Surrogate-model predictions

ML-r2SCAN+rVV10 run on CdF2(110) [Fm-3m] on top of Bi2Te2S(0001) [R-3m] finished: work of separation W_sep = 0.4 J/m^2
ML-r2SCAN+rVV10 run on Rh(111) [Fm-3m] on top of ZrS2(0001) [P-3m1] (remark: this method failed a lab check: work of separation) finished: work of separation W_sep = 1.6 J/m^2
ML-r2SCAN+rVV10 run on YZn(111) [Pm-3m] on top of Ti3InN(111) [Pm-3m] finished: work of separation W_sep = 2.7 J/m^2
ML-r2SCAN+rVV10 run on Mo2N(001) [I4_1/amd] on top of PtSn(10-10) [P6_3/mmc] finished: work of separation W_sep = 1.9 J/m^2
ML-r2SCAN+rVV10 run on CdS(110) [F-43m] on top of BaMg2Sb2(0001) [P-3m1] finished: work of separation W_sep = 0.8 J/m^2
ML-r2SCAN+rVV10 run on Zn(0001) [P6_3/mmc] on top of SmSF(001) [P4/nmm] (remark: this method failed a lab check: work of separation) finished: work of separation W_sep = 0.7 J/m^2
ML-r2SCAN+rVV10 run on Ti3SiC2(10-12) [P6_3/mmc] on top of NbSe2(0001) [P6_3/mmc] finished: work of separation W_sep = 1.2 J/m^2
ML-r2SCAN+rVV10 run on Im-3m K(100) on Fd-3m LaNi2(100) finished: work of separation W_sep = 0.7 J/m^2
ML-r2SCAN+rVV10 run on BaMoO3(100) [Pm-3m] on top of PdS2(001) [Pbca] (remark: this method failed a lab check: work of separation) finished: work of separation W_sep = 1.5 J/m^2
ML-r2SCAN+rVV10 run on BiO2(11-1) [C2/c] on top of MgWO4(010) [P2/c] finished: work of separation W_sep = 0.5 J/m^2
ML-r2SCAN+rVV10 run on I-42d CuInTe2(103) on Pnnm OsAs2(010) finished: work of separation W_sep = 1 J/m^2
ML-r2SCAN+rVV10 run on CaSnO3(100) [Pnma] on top of CaTiO3(001) [Pnma] finished: work of separation W_sep = 2.9 J/m^2